Cd3HgW2O6F8 (P21) | ML-DD-RSH-CAM with spin-orbit coupling | predicted band gap E<sub>g</sub>: 6.31 eV
BiCu2SbS4 (P-1) | ML-HSE06 | predicted band gap E<sub>g</sub>: 1.51 eV
trigonal ZrBi<sub>7</sub>As<sub>8</sub>Se<sub>8</sub> (P-3m1, #164) | ML-HSE06 | predicted band gap E<sub>g</sub>: 0.00 eV
CaNb2O4 (Cmm2) | an ML model of an optimally tuned hybrid with spin-orbit coupling | predicted band gap E<sub>g</sub>: 2.04 eV
monoclinic Ga<sub>2</sub>Zr<sub>2</sub>GeO<sub>6</sub>(BO<sub>3</sub>)<sub>2</sub> (C2, #5) | ML-HSE06 | predicted band gap E<sub>g</sub>: 5.66 eV
Gd4Bi4W8Se9S27 (P1) | ML-HSE06 | predicted band gap E<sub>g</sub>: 1.79 eV
orthorhombic La<sub>4</sub>Bi<sub>6</sub>Pd<sub>5</sub>O<sub>20</sub> (Fdd2, #43) | ML-HSE06 | predicted band gap E<sub>g</sub>: 1.75 eV
MnRuSb2 (Pmn21) | ML-HSE06 | predicted band gap E<sub>g</sub>: 0.00 eV